These calculated values have been blurred a little, so none is exact.

For the segregation energy from the bulk for B for Si in plane 3 (site 1, with 4 Si as neighbours) at a contact of amorphous Ti0.50Si0.50 on Si, sample 25, the approximate r²SCAN (Ansatz, unrelaxed) value is -0.53 eV.
With exchange and correlation described by approximate r²SCAN (VASP, relaxed), the segregation energy from the bulk for Al for Si in plane 3 (site 4, with 4 Si as neighbours) at a contact of amorphous Ti0.50Si0.50 on Si, sample 17 is about -1.53 eV.
Q: What is the approximate r²SCAN (VASP, unrelaxed, k points: 2) segregation energy from the bulk for P at film void site 2 (neighbors Ti ×3, Si ×5) in a-Ti₀.₅₀Si₀.₅₀/Si contact stack sample #23? A: 2.5 eV.
Property: segregation energy from the bulk; system: P for Si in plane 2 (site 1, with 2 Ge and 2 Si as neighbours) at a contact of amorphous Ti0.62(Si,Ge)0.38 on Si0.5Ge0.5, sample 1; approximate HSE06+SOC value: -0.6 eV.
